Approximate values: calculated results with some random noise added.

The approximate hybrid DFT (HSE06) highest saddle-point energy for solute jumps for O-vacancy-assisted migration of O-site Cl in titania (P4$_{2}$/mnm, #136, rutile, q = +3) is 0.79 eV.
The short answer is that the approximate hybrid DFT (HSE06) highest saddle-point energy for solute jumps for Al-vacancy-assisted migration of Al-site Zn in aluminium oxide (R-3c, #167, corundum, q = -4) (remark: The guest and the vacancy have formal charges of one sign, so they may repel, and be kept together only by the definition) is 1.96 eV.
Evaluating the highest saddle-point energy for solute jumps for Mo migration by the vacancy mechanism in Ru (P63/mmc, hcp, on Ru's site, paired with a vacancy of Ru) with approximate DFT (r2SCAN) gives about 2.03 eV.
With exchange and correlation described by approximate hybrid DFT (HSE06), the highest saddle-point energy for solute jumps for O-vacancy-assisted migration of O-site N in lanthanum(III) oxide (P-3m1, #164, hexagonal, q = -1) (remark: At the highest saddle the closed shell isn't the lowest electronic state) is about 1.74 eV.
In approximate hybrid DFT (HSE06), the highest saddle-point energy for solute jumps associated with Al migration by the vacancy mechanism in GeO2 (P42/mnm, rutile, on Ge's site, paired with a vacancy of Ge, charge -5) (remark: The guest and the vacancy have formal charges of one sign, so they may repel, and be kept together only by the definition) is 1.9 eV.
The highest saddle-point energy for solute jumps that approximate DFT (r2SCAN) assigns to Au migration by the vacancy mechanism in Ta (Im-3m, bcc, on Ta's site, paired with a vacancy of Ta) is about 0.98 eV.
Approximate hybrid DFT (HSE06) predicts the highest saddle-point energy for solute jumps for P migration by the vacancy mechanism in Ge (Fd-3m, diamond-cubic, on Ge's site, paired with a vacancy of Ge, charge -1) (remark: At the lowest form or the saddle a carrier is only weakly bound, and spreads over much of the supercell) to be about 1.09 eV.
In approximate hybrid DFT (HSE06), the highest saddle-point energy for solute jumps associated with Ge migration by the vacancy mechanism in Al2O3 (C2/m, θ-phase, on Al's site, paired with a vacancy of Al, charge -2) is about 3.48 eV.
For Ga-vacancy-assisted migration of Ga-site Zr in gallium(III) arsenide (F-43m, #216, zinc-blende, q = -2), the approximate hybrid DFT (HSE06) highest saddle-point energy for solute jumps is 0.50 eV.
For the highest saddle-point energy for solute jumps for Zn-vacancy-assisted migration of Zn-site Mg in zinc(II) sulfide (F-43m, #216, zinc-blende, q = -2), the approximate hybrid DFT (HSE06) value is about 0.58 eV.
